Surrogate-model predictions

surrogate r²SCAN+rVV10 gives the body-centered tetragonal In(001)/triclinic HfZrO<sub>4</sub>(101) [baddeleyite (-101)] interface (remark: this method failed a lab check: work of separation) a work of separation per unit area of 0.75 J/m².
surrogate r²SCAN+rVV10 predicts that Fd-3m La2Zr2O7(110) on Fm-3m LiBr(110) has a work of separation per unit area of 0.62 J/m².
surrogate r²SCAN+rVV10 gives the rhombohedral Sb(0001)/orthorhombic Y<sub>3</sub>Ge<sub>4</sub>(001) interface a work of separation per unit area of 0.91 J/m².
surrogate r²SCAN+rVV10 gives the monoclinic HfS<sub>3</sub>(001)/orthorhombic BaPbO<sub>3</sub>(100) interface a work of separation per unit area of 0.7 J/m².
surrogate r²SCAN+rVV10 predicts that the tetragonal Mo<sub>2</sub>B(101)/cubic Bi<sub>2</sub>Sn<sub>2</sub>O<sub>7</sub>(110) interface (remark: this method failed a lab check: work of separation) has a work of separation per unit area of 2.13 J/m².
surrogate r²SCAN+rVV10 predicts that the tetragonal Nb<sub>5</sub>Si<sub>3</sub>(110)/tetragonal FePt(100) interface has a work of separation per unit area of 4.26 J/m².
surrogate r²SCAN+rVV10 gives the tetragonal SrGa<sub>4</sub>(103)/α2-Ti<sub>3</sub>Al(10-10) interface a work of separation per unit area of 2.57 J/m².
surrogate r²SCAN+rVV10 gives the rhombohedral MgB<sub>9</sub>N(0001)/trigonal BaMg<sub>2</sub>Sb<sub>2</sub>(0001) interface a work of separation per unit area of 1.03 J/m².
surrogate r²SCAN+rVV10 predicts that the L12 HfIr<sub>3</sub>(111)/hexagonal MoN(11-20) interface has a work of separation per unit area of 4.53 J/m².
surrogate r²SCAN+rVV10 gives Cmc21 WP2(010) on P63/mmc Pm(0001) a work of separation per unit area of 3.09 J/m².
surrogate r²SCAN+rVV10 predicts that F-43m GaN(111)A on Fm-3m HfO2(111) has a work of separation per unit area of 1.93 J/m².
surrogate r²SCAN+rVV10 predicts that TiN(001) on V-ended VB2(0001) (aluminium diboride structure) (remark: this method has passed no lab check, and failed one on pairs that react) has an interface separation energy of 3.18 J/m².
surrogate r²SCAN+rVV10 gives the half-Heusler LiZnN(100)/Ruddlesden-Popper Ba<sub>2</sub>ZrS<sub>4</sub>(001) interface a work of separation per unit area of 0.83 J/m².
surrogate r²SCAN+rVV10 predicts that P4/mmm CoPt(001) on P-3m1 La2O3(0001) (remark: this method failed a lab check: work of separation) has a work of separation per unit area of 1.58 J/m².
surrogate r²SCAN+rVV10 gives the hexagonal Sr(0001)/orthorhombic Ni<sub>2</sub>Ge(101) interface a work of separation per unit area of 2.14 J/m².
surrogate r²SCAN+rVV10 gives Fm-3m NaI(100) on P-3m1 HfSe2(0001) a work of separation per unit area of 0.21 J/m².